Surrogate-model predictions

compound	symmetry	case	method	remark	result
hafnon (HfSiO4)	-	one Be atom in place of a host Si atom with a single In atom replacing Si as its nearest neighbour	ML-HSE06	-	binding energy (positive if they attract) (between neutral defects) 1.22 eV
C	Fd-3m	interstitial Ag in charge state +1, diamond-cubic	ML-estimated r2SCAN	-	diffusion barrier 2.9 eV
HfZrO4	Pc	interstitial C atom directly beside Si substituting for Hf, an ordered alloy	ML-predicted HSE06	-	binding energy evaluated at the host's own trapped hole's level 1.52 eV
alpha-quartz SiO2	-	complex of phosphorus at a silicon site and interstitial potassium	surrogate HSE06	shallow levels aren't counted	thermodynamic +2/0 level above the valence band 4.36 eV
α-Al2O3	R-3c	Hf-on-Al substitution as a nearest neighbour of Ca on the Al sublattice	surrogate HSE06	shallow levels aren't counted	ε(+2/+1) − E_V 0.31 eV
zinc-blende GaAs	-	Nb_Ga-V_As complex	ML-HSE06	shallow levels aren't counted	transition level above valence band (0/-1) 0.86 eV
rutile TiO2	P42/mnm	Li on Ti's site next to interstitial vanadium (V, which isn't a vacancy)	ML-HSE06	shallow levels aren't counted	(−/2−) defect level above the top of the valence band 2.96 eV
β-Si3N4	-	substitutional Sc on the Si site paired with Al at a site normally held by Si at nearest-neighbour distance	ML-predicted HSE06	-	binding energy (attraction positive) for Al_Si(0) + Sc_Si(0) → Al_Si–Sc_Si(0) 0.38 eV
zinc-blende InP	-	Ga_P-Se_P complex	surrogate HSE06	-	charge-conserving binding energy for Ga_P(+1) + Se_P(+1) → Ga_P–Se_P(+2) -0.09 eV
wurtzite AlN	-	Ca replacing an Al atom next to a Be atom at an interstitial site	estimated HSE06	-	reaction energy gain for Ca_Al(0) + Be_i(+2) → Ca_Al–Be_i(+2) 0.96 eV
rutile tin(IV) oxide	P4₂/mnm, no. 136	migration of the vanadium interstitial, q=+2	ML-predicted hybrid DFT (HSE06)	-	migration barrier 1.01 eV
BN	P63/mmc	interstitial Se diffusion, hexagonal, charge +2	estimated HSE06	-	migration energy 0.51 eV
β-Ga2O3	-	O_i defect paired with one N atom in place of a host O atom at nearest-neighbour distance	ML-estimated HSE06	shallow levels aren't counted	transition level above valence band (0/-1) 2.54 eV
molybdenite (MoS2)	P63/mmc	Ti on Mo's site next to Ti on Mo's site	surrogate HSE06	shallow levels aren't counted	transition level above valence band (-2/-3) 1.26 eV
polar orthorhombic HfO2	-	phosphorus replacing a hafnium atom beside magnesium on the hafnium site	ML-estimated HSE06	-	charge-neutral pair binding energy 4.06 eV
α-CaF2	-	nearest-neighbor pair of W in place of one Ca atom and a La_Ca substitution	estimated HSE06	shallow levels aren't counted	ε(0/-1) − E_V 8.39 eV